compound; space group; method; imaginary permittivity ε″ at 633 nm
TiFe2Ge6; C222; ML-r²SCAN; 31.7
Sr4InO3; Pmm2; ML-r²SCAN; 4.8
Cu7Si; P-421m; ML-r²SCAN; 12.9
SrPt2SnSi; P4/nmm; ML-r²SCAN; 14.4
Ag6Au2CaIn4; I4/mmm; ML-r²SCAN; 14.7
La11Mg10Ga3Pt; Pm; ML-r²SCAN; 20.8
Ga2In3IrZn2; P-4n2; ML-r²SCAN; 30.5
Au4ScY3; P4/mmm; ML-r²SCAN; 5.9
Mg3Zn6Ca2; C2/m; ML-r²SCAN; 17.9
CaZn10In; Pmmm; ML-r²SCAN; 29.3
AlZn2Ga; I41/amd; ML-r²SCAN; 36.4
Ba2La3S6; Imma; ML-r2SCAN+rVV10; 0.1
InMgSiTi; Pmmm; ML-r²SCAN; 21.6
Sc6PtTe2; P-62m; ML-r²SCAN; 15.7
Cr3Mo6S4Se8; R-3; ML-r²SCAN; 10.0
Co4Sc3Zn4; C2/m; ML-r²SCAN; 22.3
Co2TaTe6; C2/m; ML-r2SCAN+rVV10; 16.0
MgS4Zr2; P2/m; ML-r²SCAN; 1.0
RuSb6Sc5; Cmmm; ML-r²SCAN; 16.4
Au6Bi2Ge; Cmme; ML-r²SCAN; 23.9
NiIr2O5; R-3; ML-r2SCAN+U; 3.6
Mn3S6Ta2; C2/m; ML-r²SCAN; 9.4
Ru5Sc; F-43m; ML-r²SCAN; 44.5
BFe8Ga2; C2/m; ML-r²SCAN; 19.3
C8MnTi3Y8; Imm2; ML-r²SCAN; 12.0
AuBMgPt3; P6/mmm; ML-r²SCAN; 18.5
Ga3Ge4Zn; R3m; ML-r2SCAN+rVV10; 9.9
Ge4Y3Zn2; C2/m; ML-r²SCAN; 22.4
BaRuSn2; P21/m; ML-r²SCAN; 14.4
La3PdZn8; R3m; ML-r²SCAN; 25.5
CoPt2S4; Imma; ML-r²SCAN; 18.9
AlSc2Zn3; Fmmm; ML-r²SCAN; 12.9